Machine-learning estimates, not calculations

Ba2PCl(10-14) covered by LaS(100) by estimated r2SCAN+rVV10 (remark: this method failed a lab check: work of separation) → work of separation 0.65 J/m²
Ba(110)/MgB2(10−11) interface by estimated r2SCAN+rVV10 (remark: this method has passed no lab check, and failed one on pairs that react) → work of separation 1.57 J/m²
Pd2B(010) covered by Mo2N(001) by estimated r2SCAN+rVV10 → work of separation 2.73 J/m²
LaPd3(100) covered by Nb2C(201) by estimated r2SCAN+rVV10 → work of separation 4.1 J/m²
P63/mmc Ti2GaN(10-10) on Cmcm BaPd(010) by estimated r2SCAN+rVV10 → work of separation 1.13 J/m²
P63/mmc Ti(0001) on Im-3m Ta(100) by estimated r2SCAN+rVV10 → work of separation 4.39 J/m²
TiO2(110) (P42/mnm) covered by TiTc(110) by estimated r2SCAN+rVV10 (remark: this method failed a lab check: work of separation) → work of separation 2.28 J/m²
Bi2TeO5(100) covered by Fe(100) by estimated r2SCAN+rVV10 (remark: this method failed a lab check: work of separation) → work of separation 1.52 J/m²